Machine-learning estimates, not calculations

| Crystal | Functional | Remark | Work of separation [J/m2] |
|---|---|---|---|
| I41/amd SrCu2O2(100) on Pbam Ca2SnO4(010) | surrogate r2SCAN+rVV10 | - | 1.28 |
| Fd-3m LaRu2(100) on I4/mcm Cr5B3(001) | surrogate r2SCAN+rVV10 | - | 4.66 |
| film of Nb$_{3}$S$_{4}$(10-10) on ZrTe(11-20) | surrogate r2SCAN+rVV10 | - | 1.4 |
| Im-3m Cr(111) on P63/mmc Co(10-10) | surrogate r2SCAN+rVV10 | - | 4.36 |
| Fd-3m MgCu2(110) on P-6m2 NbN(10-10) | surrogate r2SCAN+rVV10 | - | 2.17 |
| film of LiPd(0001) on YH$_{2}$(111) | surrogate r2SCAN+rVV10 | - | 2.53 |
| Ce(001)/BaO-terminated BaSnO$_{3}$(001) (cubic perovskite structure) | surrogate r2SCAN+rVV10 | this method failed a lab check: a work of adhesion's change between two substrates | 1.2 |
| film of LaZn(110) on Dy(10-11) | surrogate r2SCAN+rVV10 | - | 1.95 |
| Fd-3m Ge(111) on I4/mmm Ba2HfS4(001) | surrogate r2SCAN+rVV10 | - | 0.77 |
| film of Ni$_{2}$Si(001) on SiTe$_{2}$(01-11) | surrogate r2SCAN+rVV10 | - | 2.05 |
| C2221 Y3TaO7(100) on P21/m ZrSe3(001) | surrogate r2SCAN+rVV10 | - | 0.38 |
| film of A15 W(100) on YbHg(100) | surrogate r2SCAN+rVV10 | - | 3.23 |
| film of NdBO$_{3}$(011) on SiS$_{2}$(100) | surrogate r2SCAN+rVV10 | - | 0.28 |
| film of Co$_{2}$FeSi(100) on Ti$_{8}$C$_{5}$(01-12) | surrogate r2SCAN+rVV10 | - | 4.28 |
| film of Ni(100) on As$_{2}$Se$_{3}$(010) | surrogate r2SCAN+rVV10 | this method failed a lab check: work of separation | 2.04 |
| I4/m Nb5Se4(110) on Pm-3m ZrIr3(100) | surrogate r2SCAN+rVV10 | - | 2.77 |
| Pnnm OsAs2(101) on P-4m2 AlInAs2(100) [zincblende (110)] | surrogate r2SCAN+rVV10 | - | 1.58 |
| film of ScSe(100) on Co$_{2}$FeAl(110) | surrogate r2SCAN+rVV10 | - | 2.27 |
| film of NbP(103) on TeO$_{2}$(110) | surrogate r2SCAN+rVV10 | this method failed a lab check: work of separation | 0.95 |
| I4/mmm Ca2ZnN2(001) on Ama2 Sr2SnS4(100) | surrogate r2SCAN+rVV10 | - | 0.65 |
| film of BAs(100) on HfGeO$_{4}$(001) | surrogate r2SCAN+rVV10 | - | 1.93 |
| film of Nb$_{3}$Sn(100) on SrPd$_{2}$(100) | surrogate r2SCAN+rVV10 | - | 3.34 |
| film of PbSe(100) on BaHBr(001) | surrogate r2SCAN+rVV10 | - | 0.51 |
| film of GdTaO$_{4}$(010) on RbTmS$_{2}$(0001) | surrogate r2SCAN+rVV10 | - | 0.29 |
| film of SmRh(100) on Bi$_{2}$Ru$_{2}$O$_{7}$(110) | surrogate r2SCAN+rVV10 | - | 4.43 |
| film of SnO$_{2}$(110) on Ba$_{4}$As$_{2}$O(110) | surrogate r2SCAN+rVV10 | - | 1.15 |
| film of Al$_{4}$C$_{3}$(0001) on KYS$_{2}$(0001) | surrogate r2SCAN+rVV10 | - | 0.26 |
| film of Co$_{2}$B(211) on HoHg(100) | surrogate r2SCAN+rVV10 | - | 3.71 |
| Ir(111)/CoSi(001) (FeSi structure) | surrogate r2SCAN+rVV10 | this method has passed no lab check, and failed one on pairs that react | 4.14 |
| film of Fe$_{3}$O$_{4}$(100) on VTc(110) | surrogate r2SCAN+rVV10 | - | 2.77 |
| Nb(110)/Li$_{2}$SiO$_{3}$(100) (lithium metasilicate structure) | surrogate r2SCAN+rVV10 | this method failed a lab check: a work of adhesion's change between two substrates | 0.74 |
| Fm-3m Pd(100) on I4/mcm Ta2Ni(101) | surrogate r2SCAN+rVV10 | - | 5.22 |